Task: estimate the ML-r2SCAN with HSE06 band edges result for oxygen-site nitrogen in triclinic AlGa7O12 [P-1, triclinic] (remark: further charges may be stable).
Answer: E_CBM - E(0/1-) 2.52 eV

Q: What does ML-r2SCAN with HSE06 band edges give for hafnium-site niobium in orthorhombic HfO2 [Pnma, orthorhombic] (remark: further charges may be stable)?
A: The E_CBM - E(0/1-) is 0.87 eV.

Q: What does ML-DFT-HSE06 give for Co on Mg's site in LaMg2NbN4 [Pmn21] (remark: further charges may be stable)?
A: The E_CBM - E(0/1-) is 0.66 eV.

Task: estimate the ML-DFT-HSE06 result for oxygen-site chlorine in monoclinic C12H10MgO5S [C2/c, monoclinic] (remark: further charges may be stable).
Answer: E_CBM - E(0/1-) 0.52 eV

Q: What does ML-DFT-HSE06 give for oxygen-site carbon in rhombohedral PbNa8O6 [R-3, rhombohedral] (remark: further charges may be stable)?
A: The E_CBM - E(0/1-) is 0.11 eV.

Q: What does ML-DD-RSH-CAM give for sulfur-site nitrogen in tetragonal AlCd2AgS4 [I-42m, tetragonal] (remark: further charges may be stable)?
A: The E_CBM - E(0/1-) is 1.89 eV.

Q: What does ML-r2SCAN with HSE06 band edges give for gallium-site silicon in cubic Ga8SbN7 [F-43m, cubic] (remark: further charges may be stable)?
A: The E_CBM - E(0/1-) is 0.01 eV.

Task: estimate the ML-DFT-HSE06 result for tellurium-site nitrogen in antifluorite K2Te (remark: further charges may be stable).
Answer: E_CBM - E(0/1-) 0.23 eV

Q: What does ML-DD-RSH-CAM give for tin-site manganese in orthorhombic Sn2OCN2 [Pccn, orthorhombic] (remark: further charges may be stable)?
A: The E_CBM - E(0/1-) is 0.37 eV.

Q: What does ML-DD-RSH-CAM give for selenium-site phosphorus in orthorhombic AgRbSe4 [P212121, orthorhombic] (remark: further charges may be stable)?
A: The E_CBM - E(0/1-) is 1.01 eV.

Task: estimate the ML-DFT-HSE06 result for a nickel antisite on the vanadium site in orthorhombic VNiAgO4 [Pnma, orthorhombic] (remark: further charges may be stable).
Answer: E_CBM - E(0/1-) 2.21 eV

Task: estimate the ML-DD-RSH-CAM result for interstitial H in Cu2MoO4 [Fddd] (remark: further charges may be stable).
Answer: E_CBM - E(0/1-) 1.20 eV